Neural-network predictions (not first-principles results):

We ran ML-PBE0 on a substitutional Sm impurity at the K site (Sm_K) in K2Ge2O3 (space group I213, No. 199) (remark: further charges may be stable; 4f levels left out) and found that its (0/-) CTL above the VBM is 2.35 eV.

We ran ML-DFT-r2SCAN on LaCo4AuGa2 (space group R-3m) and found that its modulus of rigidity (G) is 42.2 GPa.

When a substitutional As impurity at the O site (As_O) in Ag3NSeO3 (space group R3c, No. 161) is calculated with ML-r2SCAN with HSE06 band edges (remark: further charges may be stable), the (+/0) CTL above the VBM is 0.80 eV.

We ran ML-DFT-PBEsol on TaVP (space group Pnma, No. 62) and found that its modulus of rigidity (G) is 121 GPa.

We ran an ML model of a learned potential on melt-quenched amorphous aluminum scandium lanthanum oxide (Sc/(Al+Sc+La) = 0.26, La/(Al+Sc+La) = 0.24) and found that its ρ_mass is 4.19 g/cm3.

When Ca3YScO6 (space group R-3c, No. 167) is calculated with ML-DFT-HSE06, the optical permittivity ε_opt is 3.63.

When CuSi64 (space group R-3m, No. 166) is calculated with ML-DFT-r2SCAN, the room-temperature resistivity is 48 μΩ cm.

When TeAgAl (space group P4/nmm, No. 129) is calculated with ML-DFT-r2SCAN, the predicted band gap Eg is 0.00 eV.